# Estimates from a network trained on simulations for real and hypothetical materials

At the ML-r2SCAN+rVV10 level, Im-3m K(110) on C2/c LuNbO4(110) (remark: this method failed a lab check) shows a work of separation of 0.71 J/m².
At the ML-r2SCAN+rVV10 level, InSb(110) (F-43m) covered by ScS(100) (Fm-3m) (remark: this method failed a lab check) shows a work of separation of 0.67 J/m².
According to ML-r2SCAN+rVV10, MgAl2Se4(0001) (R-3m) covered by PdS2(001) (Pbca) (remark: this method failed a lab check) has a work of separation of 0.27 J/m².
At the ML-r2SCAN+rVV10 level, YSF(0001) (P63/mmc) covered by CdBr2(0001) (P63mc) [4H polytype] (remark: this method failed a lab check) shows a work of separation of 0.17 J/m².
At the ML-r2SCAN+rVV10 level, Er2O2Se(0001) (P-3m1) covered by LiCl(100) (Fm-3m) (remark: this method failed a lab check) shows a work of separation of 0.61 J/m².
According to ML-r2SCAN+rVV10, MoS2(0001) (R3m) covered by PbTe(100) (Fm-3m) (remark: this method failed a lab check) has a work of separation of 0.34 J/m².
According to ML-r2SCAN+rVV10, R-3m Ca2AsI(10-11) on Ama2 Sr2SnS4(100), fit 2 (remark: this method failed a lab check) has a work of separation of 0.69 J/m².
According to ML-r2SCAN+rVV10, MgN(100) (Fm-3m) covered by Cr(100) (Im-3m) (remark: this method failed a lab check) has a work of separation of 3.10 J/m².